ML-r2SCAN+U and HSE06 predicts that Ba2CuMoO6 (Cmc21) has a static dielectric constant of 19.4. ML-r2SCANh predicts that Mg₃Cd₃Si₈Te₆As₁₄ (#1) has a static dielectric constant of 11.5. ML-r2SCAN and r2SCAN+rVV10 predicts that AsTeCl (#186) has a static dielectric constant of 42.6. ML-DFT (r2SCAN) gives Ca₃WO₆ (#148) a static dielectric constant of 13.3.